Estimates, from a fitted model

# ML-estimated elastic stiffness constant C12 [gigapascals]; ML-estimated bulk modulus [GPa]; ML-estimated formation enthalpy [eV/atom]
Ag2Ni2YC, 100, 126, -0.18
NiCrAl (Fm-3m, No. 225), 90, 145, -0.32
Si0.97Ge0.03O2, 9, 42.2, -3.11
Ge10Tm3Mn29Si4, 62, 114, -0.34
Ni4PdCa, 90, 132, -0.23
Zn6Ce, 49, 80, -0.29
Zn3Hg, 47, 59, -0.01
KGaS2, 23, 31.5, -1.26
PbC2O6, 34, 42.9, -1.24
Pb3V3DyO12, 44, 68, -2.29
Co2Ni2NdB, 120, 150, -0.35
Sm0.6Ce0.4Pt2Sn2C (I4/mmm, No. 139), 100, 129, -0.66
Cu2ZnFe, 120, 125, -0.01
SiRh0.4Fe1.6 (P63/mmc, No. 194), 150, 189, -0.42
F, 3.6, 4.01, -0.22
Ti4CaO9, 130, 168, -3.34